Surrogate-model predictions

Formula & Method & Remark & Separation work [J/m2] \\
\hline
ZrTe$_2$(0001)/Pt(110) junction & ML-r2SCAN+rVV10 & - & 1.64 \\
ZrB$_{12}$(111)/TaB$_2$(0001) junction & ML-r2SCAN+rVV10 & - & 7.3 \\
Tb(10-10)/KCl(100) junction & ML-r2SCAN+rVV10 & this method failed a lab check: work of separation & 0.15 \\
ZnSb(010)/Ba$_3$Nb$_2$O$_8$(01-12) junction & ML-r2SCAN+rVV10 & - & 0.68 \\